Neural-network predictions for materials that may not exist

| Crystal | Symmetry | Theory | Young's modulus of elasticity [GPa] |
|---|---|---|---|
| InLiCs₂As₂ | #72 | ML-r2SCAN | 31.6 |
| Au₄Y₂Rb | #139 | ML-r2SCAN | 53 |
| Ag3Cu8Ga | Pm-3m | ML-r2SCAN | 100 |
| PdGe2 | Fm-3m | ML-LDA | 48.1 |
| In₂Ni₂Mg | #155 | ML-r2SCAN | 112 |
| KP | #14 | ML-r²SCAN+rVV10 | 28.8 |
| Sn₁₂NiLiBr₂₂ | #12 | ML-r²SCAN+rVV10 | 20.0 |
| NbK₃O₂S₂ | #15 | ML-r²SCAN+rVV10 | 31.1 |
| Zr5Mo3Si4 | Pm | ML-r2SCAN | 228 |
| Mg₆Y₃La₂Sr | #119 | ML-r²SCAN+rVV10 | 54 |
| Zr₂HfMg₂CN₄ | #166 | ML-r2SCAN | 368 |
| Li4Ag4Sn | I4/mmm | ML-LDA | 60 |
| CoGe₃ | #142 | ML-r2SCAN | 164 |
| GaAsN₄ | #55 | ML-r2SCAN | 86 |
| Co₈Sb₇ | #83 | ML-r2SCAN | 137 |
| PdNb | #62 | ML-r2SCAN | 166 |
| BaSnGe3 | I4mm | ML-r2SCAN | 54 |
| Pt3In2As | Pmn21 | ML-r2SCAN | 110 |
| Si2Te2IrPt | P21/c | ML-r2SCAN | 171 |
| Ag₆Ca₁₂Ba | #204 | ML-r2SCAN | 23.5 |
| ZrY₃C₃ | #62 | ML-r2SCAN | 172 |
| AuMo₂VB₄ | #47 | ML-r2SCAN | 363 |
| Pd₂GaCo₂ | #164 | ML-r2SCAN | 144 |
| Ru₄Ag₃NbO₁₂ | #204 | ML-r2SCAN | 228 |
| Mn₂PbSe₃ | #63 | ML-r²SCAN+rVV10 | 42.0 |
| CuNiCaSi₂ | #119 | ML-r2SCAN | 151 |
| ZrHf₄Sn₅O₁₅ | #161 | ML-r2SCAN | 139 |
| Co₃FeTa₄Ge₈ | #71 | ML-r2SCAN | 255 |
| Zr₂NiO₅ | #63 | ML-r²SCAN+U | 155 |
| CaV4Ir3O15 | P21/m | ML-r²SCAN+U | 212 |
| XePO3F | P21/c | ML-r²SCAN+rVV10 | 28.5 |
| Ba₈AsN₂ | #12 | ML-r2SCAN | 10.8 |